SrTi0.25Ge0.75O3/Ca0.5Pb0.5SnO3 heterojunction grown on BaSnO3(001) | an ML model of a dielectric-dependent hybrid+SOC (remark: this method failed a lab check) | conduction band offset ΔE_c (positive if lower in the first layer): 0.15 eV
LaScO3/Sr0.5Pb0.5HfO3 heterojunction grown on PrScO3(001) | an ML model of a dielectric-dependent hybrid+SOC (remark: this method failed a lab check) | conduction band offset ΔE_c (positive if lower in the first layer): -1.38 eV
β-Al1.5In0.5O3/β-AlGaO3 heterojunction grown on β-In0.5Ga1.5O3(010) | an ML model of a dielectric-dependent hybrid+SOC (remark: this method failed a lab check) | conduction band offset ΔE_c (positive if lower in the first layer): 0.11 eV
La0.5Bi0.5Al0.75In0.25O3/KTaO3 on SrTiO3(001) | an ML model of a dielectric-dependent hybrid+SOC (remark: this method failed a lab check) | conduction band offset ΔE_c (positive if lower in the first layer): -1.05 eV
PbHfO3/AgTa0.75Nb0.25O3 heterojunction grown on Ba0.5Pb0.5TiO3(001) | an ML model of a dielectric-dependent hybrid+SOC (remark: this method failed a lab check) | conduction band offset ΔE_c (positive if lower in the first layer): -0.40 eV
Ba0.5Ca0.5ZrO3/Ba0.5Sr0.5Zr0.75Sn0.25O3 heterojunction grown on PrScO3(001) | an ML model of a dielectric-dependent hybrid+SOC (remark: this method failed a lab check) | conduction band offset ΔE_c (positive if lower in the first layer): 0.42 eV
β-Al0.75Ga1.25O3/β-Al1.25Ga0.75O3 heterojunction grown on β-Ga2O3(−201) | an ML model of a dielectric-dependent hybrid+SOC (remark: this method failed a lab check) | conduction band offset ΔE_c (positive if lower in the first layer): 0.45 eV
PbZr0.25Sn0.75O3/SrTiO3 heterojunction grown on BaHf0.75Ti0.25O3(001) | an ML model of a dielectric-dependent hybrid+SOC (remark: this method failed a lab check) | conduction band offset ΔE_c (positive if lower in the first layer): -0.39 eV
β-AlIn0.5Ga0.5O3/β-Al0.5In0.5GaO3 heterojunction grown on β-Ga2O3(010) | an ML model of a dielectric-dependent hybrid+SOC (remark: this method failed a lab check) | conduction band offset ΔE_c (positive if lower in the first layer): -0.15 eV
LaScO3/BaTiO3 heterojunction grown on BiScO3(001) | an ML model of a dielectric-dependent hybrid+SOC (remark: this method failed a lab check) | conduction band offset ΔE_c (positive if lower in the first layer): -2.80 eV
KTaO3/NaSbO3 heterojunction grown on KTa0.75Sb0.25O3(001) | an ML model of a dielectric-dependent hybrid+SOC (remark: this method failed a lab check) | conduction band offset ΔE_c (positive if lower in the first layer): -1.33 eV
β-AlGaO3/β-In0.25Ga1.75O3 heterojunction grown on β-AlGaO3(−201) | an ML model of a dielectric-dependent hybrid+SOC (remark: this method failed a lab check) | conduction band offset ΔE_c (positive if lower in the first layer): -1.00 eV
Y0.5Bi0.5ScO3/Ba0.5Pb0.5ZrO3 heterojunction grown on PbSnO3(001) | an ML model of a dielectric-dependent hybrid+SOC (remark: this method failed a lab check) | conduction band offset ΔE_c (positive if lower in the first layer): -0.18 eV
β-LuGaO3/β-AlIn0.25Ga0.75O3 heterojunction grown on β-Al0.25Ga1.75O3(001) | an ML model of a dielectric-dependent hybrid+SOC (remark: this method failed a lab check) | conduction band offset ΔE_c (positive if lower in the first layer): -0.42 eV
β-In0.25Ga1.75O3/β-Al0.5In0.5GaO3 heterojunction grown on β-Al0.75In0.25GaO3(001) | an ML model of a dielectric-dependent hybrid+SOC (remark: this method failed a lab check) | conduction band offset ΔE_c (positive if lower in the first layer): 0.13 eV
LaGa0.75Sc0.25O3/La0.5Y0.5Al0.25Lu0.75O3 heterojunction grown on K0.5Ag0.5TaO3(001) | an ML model of a dielectric-dependent hybrid+SOC (remark: this method failed a lab check) | conduction band offset ΔE_c (positive if lower in the first layer): 0.50 eV